Predictions of a model fitted to DFT (not first-principles results).

1. HfZn2In [P4/mmm]: ML-r2SCAN solar absorptance of an opaque sample 46 %